Surrogate-model predictions

Q: What does ML-predicted HSE give for the carbon–rhenium complex (C<sub>Si</sub>–Re<sub>Si</sub>) in quartz (silica) [P3<sub>2</sub>21, trigonal] (remark: shallow levels aren't counted)?
A: The (0/−) defect level below the bottom of the conduction band is 1.88 eV.

Task: estimate the ML-estimated HSE result for the titanium–vacancy complex (Ti<sub>Sc</sub>–v<sub>O</sub>) in cubic scandium oxide [Ia-3, cubic] (remark: shallow levels aren't counted).
Answer: (3+/2+) defect level above the top of the valence band 3.26 eV

Task: estimate the ML-predicted r²SCAN result for interstitial cobalt (Co<sub>i</sub>) diffusion in tetragonal zirconia (q = +1).
Answer: migration barrier 1.99 eV

Q: What does ML-HSE give for Cu migration by the vacancy mechanism in Al2O3 [R-3c] (corundum, on Al's site, paired with a vacancy of Al, charge -4)?
A: The migration barrier is 2.3 eV.

Q: What does surrogate HSE give for the copper–copper complex (Cu<sub>Hf</sub>–Cu<sub>i</sub>) in baddeleyite-type hafnium oxide (remark: shallow levels aren't counted)?
A: The (2−/4−) defect level above the top of the valence band is 5.58 eV.

Q: What does ML-HSE give for the tantalum–hydrogen complex (Ta<sub>Si</sub>–H<sub>i</sub>) in sinoite (disilicon dinitride oxide)?
A: The association energy (Ta<sub>Si</sub> (q = 0) + H<sub>i</sub> (q = -1) → (Ta<sub>Si</sub>–H<sub>i</sub>) (q = -1), energy cost of separating the pair) is 1.19 eV.

Task: estimate the ML-predicted HSE result for the copper–tin complex (Cu<sub>Ti</sub>–Sn<sub>Ti</sub>) in anatase (titanium dioxide).
Answer: association energy (neutral pair from neutral constituents, energy cost of separating the pair) 0.16 eV

Task: estimate the surrogate HSE result for the niobium–tellurium complex (Nb<sub>Sr</sub>–Te<sub>O</sub>) in tetragonal strontium titanate [I4/mcm, tetragonal].
Answer: association energy (Nb<sub>Sr</sub> (q = +2) + Te<sub>O</sub> (q = 0) → (Nb<sub>Sr</sub>–Te<sub>O</sub>) (q = +2), energy cost of separating the pair) 0.4 eV